Machine-learning estimates, not calculations

Within ML-r2SCAN+rVV10, Nb4N5(001) (I4/m)/YB2(10-11) (P6/mmm) is found to have a work of separation of 2.6 J/m².

Ni2Si(100) (Pnma)/NaN3(01-12) (R-3m) was studied in ML-r2SCAN+rVV10 (remark: this method failed a lab check: work of separation), where its work of separation equals 1.05 J/m².

Within ML-r2SCAN+rVV10, B6As(01-12) (R-3m)/KZnF3(110) (Pm-3m) is found to have a work of separation of 1.65 J/m².

R3m NiS(11-20) on P4/nmm LaOF(001) was studied in ML-r2SCAN+rVV10 (remark: this method failed a lab check: work of separation), where its work of separation equals 0.66 J/m².

ScTaO4(010) (P2/c)/CuInSe2(101) (I-42d) was studied in ML-r2SCAN+rVV10, where its work of separation equals 0.59 J/m².

Pd4Se(001) (P-421c)/LaTe(100) (Fm-3m) was studied in ML-r2SCAN+rVV10, where its work of separation equals 2.63 J/m².

PdGe(011) (Pnma)/Pd3S(001) (Cmcm) was studied in ML-r2SCAN+rVV10, where its work of separation equals 2.7 J/m².

Ni(001) on Nb2O5(100) (B-type pentoxide structure) was studied in ML-r2SCAN+rVV10 (remark: this method failed a lab check: a work of adhesion's change between two substrates), where its work of separation equals 1.55 J/m².

Within ML-r2SCAN+rVV10, ZrGeTe4(010) (Cmc21)/CaSnO3(001) (Pnma) is found to have a work of separation of 0.35 J/m².

Within ML-r2SCAN+rVV10, YB4(110) (P4/mbm)/CaF2(111) (Fm-3m) (remark: this method failed a lab check: work of separation) is found to have a work of separation of 1.06 J/m².

Fm-3m Ag(100) on P-3m1 BaMg2Bi2(0001) was studied in ML-r2SCAN+rVV10 (remark: this method failed a lab check: work of separation), where its work of separation equals 1.22 J/m².

P63/mmc La(0001) on Pmmn Cu3Ge(001) was studied in ML-r2SCAN+rVV10, where its work of separation equals 2.57 J/m².

Ce(111) deposited on VSi-terminated V3Si(001) was studied in ML-r2SCAN+rVV10 (remark: this method has passed no lab check, and failed one on pairs that react), where its work of separation equals 3.2 J/m².

Within ML-r2SCAN+rVV10, Ti3O(0001) (P-31c)/In(001) (I4/mmm) is found to have a work of separation of 2.74 J/m².

Cmcm ZrSi2(010) on Pm-3m Cu3Au(111) was studied in ML-r2SCAN+rVV10, where its work of separation equals 3.02 J/m².

Within ML-r2SCAN+rVV10, SrPd5(10-10) (P6/mmm)/Zn(0001) (P63/mmc) is found to have a work of separation of 3.05 J/m².